These calculated values have been blurred a little, so none is exact

ordered zinc-blende Si0.5Ge0.5, diffusion of interstitial Mn, 1+ charge state, unpaired electrons: 4 | approximate r²SCAN | barrier to long-range migration in three dimensions 1.13 eV
bulk 2H-MoS2, diffusion of interstitial Cr, 1+ charge state, unpaired electrons: 5 | approximate r²SCAN | 2D migration barrier in the (0 0 1) plane 0.11 eV
monoclinic ZrO2, vacancy-mediated In diffusion on the Zr sublattice, 5- charge state | approximate r²SCAN (remark: The guest and the vacancy have formal charges of one sign, so they may repel, and be kept together only by the definition) | migration energy barrier along the [0 0 1] direction 2.17 eV
bixbyite Sc2O3, diffusion of interstitial Pt, 2+ charge state | approximate r²SCAN | barrier to long-range migration in three dimensions 1.73 eV
diamond-cubic C, diffusion of interstitial vanadium, 1+ charge state | approximate HSE06 | barrier to long-range migration in three dimensions 3.57 eV
θ-Al2O3, vacancy-mediated S diffusion on the O sublattice, neutral charge state | approximate HSE06 (remark: At the highest saddle the closed shell isn't the lowest electronic state) | migration energy barrier along the [0 1 0] direction 4.65 eV